Surrogate-model predictions

| Formula | Space group | System | Functional | Result |
|---|---|---|---|---|
| wurtzite GaN | P63mc | complex of Al substituting for Ga and an extra, interstitial O atom | ML-estimated HSE06 | stabilization energy of the pair in Al_Ga(0) + O_i(+1) → Al_Ga–O_i(+1) 0.27 eV |
| α-Al2O3 | - | Fe on the Al site next to a vacancy on the O site | ML-estimated HSE06 | binding energy when E_F lies at the conduction band's bottom 1.49 eV |